Machine-learning estimates, not calculations

estimated r2SCAN gives Na atom at an interstitial site carrying total charge +1 in LiTaO3 [R3c] (rhombohedral) a migration barrier of 1.56 eV. estimated HSE06 gives gallium substituting for zirconium paired with an extra, interstitial copper atom in m-ZrO2 a binding energy (positive if they attract) (Ga_Zr(0) + Cu_i(+2) → Ga_Zr–Cu_i(+2)) of 1.11 eV. surrogate r2SCAN gives the Sc_Be–V_Be complex [-1] in wurtzite BeO a diffusion barrier of 2.32 eV. surrogate HSE06 predicts that Mg on the Al sublattice and a single C interstitial on neighbouring sites in wurtzite AlN [P63mc] has a binding energy with the Fermi level at the valence band's top of 2.3 eV. ML-predicted HSE06 predicts that Mo(i) in the +4 charge state in wurtzite GaN has a kinetic barrier to long-range diffusion of 1.79 eV. ML-estimated HSE06 gives the nearest-neighbour configuration of the Co_i defect and one Si atom in place of a host Hf atom in monoclinic HfO2 (remark: shallow levels aren't counted) a ε(+1/0) above the valence band maximum of 3.96 eV. ML-estimated r2SCAN gives vacancy-assisted Cr on C sites (with V_C) in the +2 charge state in SiC (4H) an activation energy for migration of 5.35 eV. ML-HSE06 gives the As_Hf-V_O pair in hafnon (HfSiO4) (remark: shallow levels aren't counted) a -2/-3 ionization level above the VBM of 5.64 eV.